formula  symmetry  theory  remark  predicted energy band gap [eV]
TlLiInCl6  P3m1  ML-HSE06  -  1.37
CsSrPO4  R-3m  ML-HSE06  -  6.63
YPO4  Cmcm  ML-DD-r²SCANH with spin-orbit coupling  -  9.24
KRbCaSiS4  P21  ML-HSE06  -  4.24
Ba2Sb  I4/mmm  ML-GW (G₀W₀@HSE06)  -  0.16
Gd2VO4(PO4)  C2/m  ML-HSE06  -  4.58
NdGaTe2  P21/m  ML-G0W0 with spin-orbit coupling  4f levels left out  1.29
CuTi2Se4  C2/m  ML-HSE06  -  0.00
C13H8Mg2Cl3O4  Cc  ML-HSE06  -  3.16
Ba2InSb2F  P212121  ML-HSE06  -  1.28
Sr2ZnMoO6  I4/m  ML-GW (G₀W₀@r²SCAN)  -  3.87
Ni8BAs2  C2/m  ML-HSE06  -  0.00
TlAlS2IBr  P3m1  ML-DD-RSH-CAM with spin-orbit coupling  -  1.92
ordered AgBTe0.5S1.5  C2  ML-evGW0  -  2.66
Be6BCl3F12  R3m  ML-HSE06  -  6.55
Zr3SiI3O15  Cm  ML-HSE06  -  1.50
Cs3RhF7  P4/mbm  ML-HSE06  -  2.08
SrGa2O2Se2  Cccm  ML-HSEsol  -  3.30
CaRh2PdC  P4/mmm  ML-HSE06  -  0.00
Ba3SrZr6O16  P1  ML-DD-r²SCANH with spin-orbit coupling  -  5.89
Ba3Ra3Li2La2Te2O16  P-1  ML-HSE06  -  5.03
Na2MnHfS4  P2/m  ML-QSGW  -  2.37
NaPtAsS2  Cmc21  ML-HSE06  -  1.58
Tl2ZnSnSe6  R3c  ML-HSE06  -  0.45